Surrogate-model predictions for materials that may not exist (not first-principles results).

We ran ML-r2SCAN meta-GGA on cubic ScW2Al20 (No. 227) and found that its absorption of a small sphere in water (700 to 1350 nm) is 2.91 μm²/μm³.

When hexagonal Y5Zn15NiAgSn (No. 174) is calculated with ML-r2SCAN meta-GGA, the absorption of a small sphere in water (700 to 1350 nm) is 4.46 μm²/μm³.